Estimates from a network trained on simulations for known or invented materials.

ML-DFT-r2SCAN gives Sc2Pd3Pt2 [#12] an absorption of a small sphere in water (400 to 700 nm) of 13 μm²/μm³.